Learned estimates of DFT results for possibly hypothetical materials (not first-principles results)

ML-r2SCAN+rVV10 with HSE06 band edges run on trigonal Sb2Te(0001) contact to orthorhombic Rb2P3(011) (remark: this method failed a lab check) finished: n-type Schottky barrier = 1.2 eV
ML-r2SCAN+rVV10 with HSE06 band edges run on cubic HoTe(100) contact to perovskite LaRhO3(001) (remark: this method failed a lab check; 4f levels left out) finished: n-type Schottky barrier = 0.9 eV
ML-r2SCAN+rVV10 with HSE06 band edges run on C2/m TaAs2(20-1) on Fm-3m CaSe(100), fit 2 (remark: this method failed a lab check) finished: n-type Schottky barrier = 2.0 eV
ML-r2SCAN+rVV10 with HSE06 band edges run on tetragonal CrO2(100) contact to cubic BaSnO3(100) (remark: this method failed a lab check) finished: n-type Schottky barrier = 1.0 eV
ML-r2SCAN+rVV10 with HSE06 band edges run on fcc Pt(100) contact to monoclinic ZrSe3(001) (remark: this method failed a lab check) finished: n-type Schottky barrier = 0.2 eV
ML-r2SCAN+rVV10 with HSE06 band edges run on bcc W(110) contact to orthorhombic GeAsSe(001) (remark: this method failed a lab check) finished: n-type Schottky barrier = 1.3 eV
ML-r2SCAN+rVV10 with HSE06 band edges run on cubic MgAu(111) contact to rhombohedral CsICl2(01-12), lattice match 3 (remark: this method failed a lab check) finished: n-type Schottky barrier = 1.4 eV
ML-r2SCAN+rVV10 with HSE06 band edges run on cubic YP(100) contact to rhombohedral NaBiO3(0001) (remark: this method failed a lab check) finished: n-type Schottky barrier = -0.6 eV
ML-r2SCAN+rVV10 with HSE06 band edges run on hexagonal Pm(0001) contact to orthorhombic Ge2ON2(110) (remark: this method failed a lab check; 4f levels left out) finished: n-type Schottky barrier = 0.8 eV
ML-r2SCAN+rVV10 with HSE06 band edges run on cubic MgAg(100) contact to cubic CdSe(110) (remark: this method failed a lab check) finished: n-type Schottky barrier = -0.1 eV
ML-r2SCAN+rVV10 with HSE06 band edges run on P4/mmm TiAl(110) on Pnnm In4Se3(010) (remark: this method failed a lab check) finished: n-type Schottky barrier = 0.1 eV
ML-r2SCAN+rVV10 with HSE06 band edges run on Fm-3m LaBi(100) on F-43m BAs(111)A, fit 2 (remark: this method failed a lab check) finished: n-type Schottky barrier = 1.3 eV
ML-r2SCAN+rVV10 with HSE06 band edges run on Pm-3n V3Ge(111) on I-43d Bi4Si3O12(110) (remark: this method failed a lab check) finished: n-type Schottky barrier = 2.0 eV
ML-r2SCAN+rVV10 with HSE06 band edges run on rhombohedral Pt2Te3(0001) contact to chalcopyrite CuAlTe2(110) (remark: this method failed a lab check) finished: n-type Schottky barrier = 1.5 eV
ML-r2SCAN+rVV10 with HSE06 band edges run on P63/mmc Mg(10-11) on P3121 AlPO4(0001) (remark: this method failed a lab check) finished: n-type Schottky barrier = 2.0 eV
ML-r2SCAN+rVV10 with HSE06 band edges run on fcc Cu(111) contact to tetragonal AlInP2(112) [zincblende (110)] (remark: this method failed a lab check) finished: n-type Schottky barrier = 0.9 eV
ML-r2SCAN+rVV10 with HSE06 band edges run on P42/mnm TaO2(100) on P-3m1 ThCu2P2(0001) (remark: this method failed a lab check) finished: n-type Schottky barrier = 0.0 eV
ML-r2SCAN+rVV10 with HSE06 band edges run on tetragonal NbPd3(112) contact to orthorhombic BaZnF4(010) (remark: this method failed a lab check) finished: n-type Schottky barrier = 1.4 eV
ML-r2SCAN+rVV10 with HSE06 band edges run on fcc Pd(100) contact to cubic AlAs(110) (remark: this method failed a lab check) finished: n-type Schottky barrier = 0.9 eV
ML-r2SCAN+rVV10 with HSE06 band edges run on I4/m Ti5Se4(110) on F-43m InAs(110), fit 2 (remark: this method failed a lab check) finished: n-type Schottky barrier = -0.3 eV
ML-r2SCAN+rVV10 with HSE06 band edges run on MAX-phase Ti2AlN(0001) contact to cubic Sc2O3(110) (remark: this method failed a lab check) finished: n-type Schottky barrier = 1.0 eV
ML-r2SCAN+rVV10 with HSE06 band edges run on Pm-3m SrTl(110) on Pnnm RuAs2(010) (remark: this method failed a lab check) finished: n-type Schottky barrier = 0.1 eV
ML-r2SCAN+rVV10 with HSE06 band edges run on cubic NiAl(110) contact to rock-salt LiF(100) (remark: this method failed a lab check) finished: n-type Schottky barrier = 5.4 eV
ML-r2SCAN+rVV10 with HSE06 band edges run on Heusler Co2FeGa(100) contact to triclinic In4Sn3O12(001) (remark: this method failed a lab check) finished: n-type Schottky barrier = -0.4 eV
ML-r2SCAN+rVV10 with HSE06 band edges run on cubic YPd3(100) contact to rhombohedral Bi2Se3(0001) (remark: this method failed a lab check) finished: n-type Schottky barrier = -0.6 eV
ML-r2SCAN+rVV10 with HSE06 band edges run on Pm-3m CoAl(111) on Pn-3m Cu2O(110) (remark: this method failed a lab check) finished: n-type Schottky barrier = 0.8 eV
ML-r2SCAN+rVV10 with HSE06 band edges run on orthorhombic Cu3Sn(100) contact to InSe(0001) (P6_3/mmc) (remark: this method failed a lab check) finished: n-type Schottky barrier = -0.1 eV
ML-r2SCAN+rVV10 with HSE06 band edges run on P4/mbm Hf3Ge2(110) on P43212 Cu2S(101) (remark: this method failed a lab check) finished: n-type Schottky barrier = 0.6 eV
ML-r2SCAN+rVV10 with HSE06 band edges run on orthorhombic Cr3C2(001) contact to half-Heusler HoNiSb(110) (remark: this method failed a lab check; 4f levels left out) finished: n-type Schottky barrier = 0.1 eV
ML-r2SCAN+rVV10 with HSE06 band edges run on CsCl-type SmRh(110) contact to monoclinic LuNbO4(010) (remark: this method failed a lab check; 4f levels left out) finished: n-type Schottky barrier = 0.6 eV
ML-r2SCAN+rVV10 with HSE06 band edges run on hexagonal VB2(10-11) contact to cubic InSb(111)A (remark: this method failed a lab check) finished: n-type Schottky barrier = -0.1 eV
ML-r2SCAN+rVV10 with HSE06 band edges run on fcc Rh(100) contact to orthorhombic BaTiO3(100) (remark: this method failed a lab check) finished: n-type Schottky barrier = 0.6 eV